ML-r²SCAN gives IrPdSb4 [P21/c] a Young's modulus E of 134 GPa.

ML-r²SCAN gives Cr$_2$ScZrO$_6$ [P2$_1$/c] a Young's modulus E of 215 GPa.

ML-GGA-PBEsol predicts that CaIn$_4$ [P$\bar{3}$] has a Young's modulus E of 36.2 GPa.

ML-r2SCAN+rVV10 gives Ho$_4$CrTe$_5$ [I4/mmm] a Young's modulus E of 81 GPa.